Compound  Symmetry  Theory  Result
CaPt3Ag2  P6/mmm  ML-DFT-r2SCAN  lowest plasma frequency 4.09 eV
NdCo8Ir12  C2/m  ML-DFT-r2SCAN  elastic constant (C12) 183 GPa
B1 C1 Cu2 N3 Sc3  P4/mmm  ML-DFT-r2SCAN  elastic constant (C33) 412 GPa
zircon-type HfSiO4(100) with a rhombohedral LaAlO3(11-20) overlayer  -  ML-r2SCAN+rVV10  shortest distance across 1.99 Å
Cd1 Mn1 O3  C2/c  ML-r2SCAN+U  largest spin moment within a sphere 2.58 μB
Ca1 O9 Os2 Sc2  P2_1/c  ML-r2SCAN shifted to the HSE06 gap  refractive index at long wavelengths 2.58
K3 La1 S3  R-3  ML-DFT-r2SCAN  net moment 0.000 μB per atom
RbPO3 (rubidium polyphosphate)  Pnma  ML-r2SCAN shifted to the HSE06 gap  refractive index at 589 nm 1.52